Calculated results with some random noise added

According to approximate HSE, a pair made of substitutional Ge on the Al site and substitutional Zn on the Al site in α-aluminium oxide (R-3c, #167) has a binding energy (positive if they attract) (Ge_Al(+1) + Zn_Al(0) → Ge_Al–Zn_Al(+1)) of 0.02 eV. According to approximate HSE, a pair made of a substitutional Bi dopant and a Si self-interstitial in diamond cubic silicon (Fd-3m, #227) has a binding energy (positive if they attract) (Fermi level at the valence band's top) of -0.59 eV. At the approximate HSE level, an oxygen divacancy in monoclinic hafnium dioxide (P21/c, #14) shows a binding energy (positive if they attract) (v_O(+1) + v_O(+2) → v_O–v_O(+3)) of -0.1 eV. According to approximate HSE, a pair made of substitutional Ca on the La site and substitutional Hf on the Al site in rhombohedral lanthanum aluminum oxide has a binding energy (positive if they attract) (between neutral defects) of 5.23 eV.